Task: estimate the ML-r2SCAN+rVV10 result for rhombohedral Ca2Be3As2Te2 [R-3m, #166].
Answer: density 4.37 g/cc

Task: estimate the ML-r²SCAN result for tetragonal AgNiZr [P4/nmm, #129].
Answer: reflectivity for light of wavelength 633 nm 49.5 %

Q: What does ML-HSE give for hexagonal La4NaBa4Rb3F24 [P-6m2, #187]?
A: The predicted lowest direct bandgap is 8.67 eV.

Q: What does ML-r²SCAN give for tetragonal ScGaO2S [P4mm, #99]?
A: The normal-incidence reflectivity from ε∞ is 0.144.

Task: estimate the ML-r²SCAN result for monoclinic GaAg4 [C2, #5].
Answer: single-crystal elastic constant C12 84 GPa

Q: What does ML-r2SCAN+U shifted to the HSE06 gap give for triclinic WCeBa2O6 [P-1, #2]?
A: The n at 589 nm is 2.19.

Q: What does ML-r²SCAN give for tetragonal Sn4InAu3Ca2 [P-4m2, #115]?
A: The absorptive part ε2 of the complex permittivity for 633 nm light is 23.8.

Task: estimate the ML-r²SCAN result for rhombohedral V2HfO7 [R-3m, #166].
Answer: E_coh per atom 6.47 eV atom⁻¹

Q: What does ML-r²SCAN give for Mn9V16CuPd5Rh3 [Pmmm]?
A: The single-crystal elastic constant C44 is 84.3 GPa.

Task: estimate the ML-HSE result for the (001) surface of BiRb2F3 [P21/m] (from the bulk band edges).
Answer: electron affinity χ 1.30 eV

Task: estimate the ML-r2SCAN+U shifted to the HSE06 gap result for tetragonal SnCrSbO6 [P4_2nm, #102].
Answer: ordinary refractive index at 589 nm 1.99

Q: What does ML-r²SCAN give for orthorhombic Ga3In2Ba [Immm, #71]?
A: The E_coh per atom is 2.88 eV atom⁻¹.